These calculated values have been blurred a little, so none is exact

{"formula": "hafnium oxide", "sg": "Pca21", "case": "nitrogen–tantalum defect pair (N_O–Ta_Hf)", "xc": "approximate HSE06 hybrid DFT", "trap level Et − Ev (+2/+3) [eV]": 1.55}
{"formula": "4H-silicon carbide", "case": "substitutional beryllium impurity at the silicon site complexed with a substitutional vanadium impurity at the silicon site", "xc": "approximate HSE06 hybrid DFT", "association energy (EF at the VBM, positive means attraction) [eV]": 0.27}
{"formula": "Si", "sg": "Fd-3m", "case": "As migration by the vacancy mechanism, diamond-cubic, on Si's site, paired with a vacancy of Si, charge -1, unpaired electrons: 2", "xc": "approximate r2SCAN meta-GGA", "remark": "If the spin changes on the way, to 0 unpaired electrons, the barrier in r2SCAN could be as low as 1.15 eV; If the spin changes on the way, to 0 unpaired electrons, the barrier in HSE06 could be as low as 1.19 eV", "3D migration energy barrier Em [eV]": 1.36}
{"formula": "wurtzite gallium nitride", "sg": "P63mc", "case": "aluminum–carbon defect pair (Al_Ga–C_Ga)", "xc": "approximate HSE06 hybrid DFT", "association energy (EF at the CBM, positive means attraction) [eV]": -0.43}